Values estimated by a neural network for materials that may not exist.

[ML-r²SCAN+rVV10] (10-2) CsRb4SnP3 surface (space group P21/c): surface energy per unit area = 0.3 J/m^2
[ML-HSE06] Tm3Ag3Sb4 (space group I-43d), Tm antisite on the Sb site (remark: further charges may be stable; 4f levels left out): transition level ε(+/0) measured from the VBM = 0.5 eV
[ML-HSE06] (010) Sr4Sc2Cu2SnO12 surface (space group P21/c), from the bulk band edges: E_vac − E_VBM = 7.0 eV
[ML-HSE06] SnZrSe3 (space group Pnma): predicted E_gap = 1.1 eV
[ML-r²SCAN] LaHfBO5 (space group R3c): average electron effective mass = 4 m_e
[ML-r²SCAN+rVV10 with HSE06 band edges] Pb(001)/β-silicon nitride-type Si3N4(0001): electron barrier height = 3.7 eV
[ML-r²SCAN with HSE06 band edges] lead titanate (space group P4mm), Nb substitutional on Ti, at the defect's most favorable μ limit (remark: further charges may be stable): defect formation energy E^f for a mid-gap Fermi level = 0.3 eV
[ML-r²SCAN+rVV10] TiIrSi (space group Pnma): E_form = -1.1 eV atom⁻¹
[ML-DD-RSH-CAM] NaCaLuF6 (space group P3), F vacancy (remark: further charges may be stable): transition level ε(+/0) measured from the VBM = 9.0 eV
[ML-r²SCAN] FeNi15Si24 (space group P-3m1): predicted E_gap = 0.0 eV
[ML-HSE06 + SOC] InAs1−xPx (x = 0.6875)/Al0.6875Ga0.3125P0.1875Sb0.8125 heterostructure grown on In0.5625Ga0.4375As(001) (remark: this method failed a lab check): valence-band offset (InAs0.3125P0.6875 minus Al0.6875Ga0.3125P0.1875Sb0.8125) = -0.6 eV
[ML-r²SCAN with hybrid band edges] Si3Ge/SiO1.22N0.52 interface (remark: a learned potential made the glass; this method failed a lab check): electron tunneling barrier = 2.9 eV
[ML-r²SCAN with HSE06 band edges] LaNdO3 (space group C2/c), Nd self-interstitial (remark: further charges may be stable; 4f levels left out): transition level ε(0/-) measured from the VBM = 4.9 eV
[ML-r²SCAN+rVV10] monolayer MoSe2 on Pd(111): unrelaxed work of separation W_sep = 1.3 J/m^2
[ML-r²SCAN with HSE06's shift] amorphous La40Ti38Al22 oxide (remark: a learned potential made the glass; this method failed a lab check): predicted optical band gap (Tauc) = 4.6 eV
[ML-HSE06] PtAs2 (space group Pnnm), (010) surface, from the bulk band edges: E_vac − E_VBM = 5.6 eV
[ML-r²SCAN+rVV10] NaLuCl4 (space group Pbcn): modulus of rigidity = 10 GPa
[ML-r²SCAN+rVV10] CuGa3Se5 (space group C222): hole mass = 0.9 m_e
[ML-r²SCAN] Mg2Al2ZnPt (space group Pmmm): predicted E_gap = 0.0 eV
[ML-HSE06] Ti2FeO6 (space group Pnnm): ion-clamped dielectric constant = 7.0
[ML-r²SCAN] SrYOsO6 (space group P-31c): predicted E_gap = 0.0 eV
[ML-r²SCAN+rVV10] (310) strontium bromide surface (space group Pbca): surface energy per unit area = 0.3 J/m^2
[ML-r²SCAN+rVV10] monolayer PbI2 on Nb2CS2: unrelaxed work of separation W_sep = 0.2 J/m^2
[ML-HSE06] PrNpO2Cl2 (space group P4mm) (remark: 4f levels left out): predicted E_gap = 3.0 eV
[ML-r²SCAN+rVV10 with HSE06 band edges] Au(001)/LaScO3(010): electron barrier height = 3.9 eV
[ML-HSE06 + SOC] MgS/AlAs1−xSbx (x = 0.4375) heterostructure grown on InP(001) (remark: this method failed a lab check): conduction-band offset (AlAs0.5625Sb0.4375 minus MgS) = -0.1 eV
[ML-RPBE] (211) ScPd3S4 surface (space group Pm-3n): energy of adsorption of CO (GGA-RPBE) = -0.9 eV
[ML-r²SCAN] Sr2O(PO4) (space group I41/amd), (213)-oriented surface: surface energy per unit area = 0.7 J/m^2
[ML-HSE06] (21-31) Ra3MoO6 surface (space group R-3), from the bulk band edges: E_vac − E_VBM = 5.0 eV
[ML-HSE06] LuPa2W2AuO12 (space group Pmm2): predicted E_gap = 2.3 eV
[ML-r²SCAN] diamond(111) contacted by HfIr3: interfacial energy = 3.6 J/m^2
[ML-r²SCAN+rVV10] glassy NaCSH (atomic ratio Na:C:S:H = 37:28:24:11, ρ = 2.233 g/cm³) (remark: a learned potential made the glass): energy of formation = -0.6 eV atom⁻¹